# Estimates from a network trained on simulations for real and hypothetical materials (not calculations)

glassy Nb0.43Ti0.36Zr0.21O2.21 was studied in ML-r2SCAN with HSE06's shift (remark: a learned potential made the glass; this method failed a lab check), where its predicted Tauc bandgap E_g equals 4.14 eV. Within ML-r²SCAN, AuMgPd3 (C2/c) is found to have a bulk modulus B of 146 GPa. SnIn3 (P-4m2) was studied in ML-r²SCAN (remark: without LO-TO splitting), where its ω_max(Γ) equals 143 1/cm. V2AlC on a GaP(001) substrate was studied in ML-r²SCAN, where its specific interface energy γ_i equals 0.60 J m⁻².